{"formula": "orthorhombic KSnBi", "sg": "Imm2", "xc": "ML-r²SCAN", "formation enthalpy [eV atom⁻¹]": -0.3}
{"formula": "Nb2S3", "sg": "Cc", "xc": "ML-HSE", "predicted bandgap [eV]": 0.0}
{"formula": "hexagonal Lu2Hf2O7", "sg": "P6322", "xc": "ML-r²SCAN", "ε_inf": 4.1}
{"formula": "tetragonal SrRh2Zn4(100) surface", "sg": "P42/mnm", "xc": "ML-RPBE", "RPBE adsorption energy of H [eV]": -0.2}
{"formula": "monoclinic Sc2Hf2O7", "sg": "C2/m", "xc": "ML-HSE", "predicted bandgap [eV]": 6.2}
{"formula": "monoclinic CsZrF5·H2O", "sg": "P21/c", "xc": "ML-r²SCAN", "predicted bandgap [eV]": 6.9}
{"formula": "Al2O3–HfO2–SiO2 glass (44.9 mol% Al2O3, 44.9 mol% HfO2, 10.1 mol% SiO2)", "xc": "ML-r2SCAN with HSE06's shift", "remark": "a learned potential made the glass; this method failed a lab check", "predicted E_Tauc [eV]": 5.9}
{"formula": "hexagonal Ti24In6GaFe3Au2", "sg": "P-62m", "xc": "ML-r²SCAN", "modulus of rigidity (G) [GPa]": 57}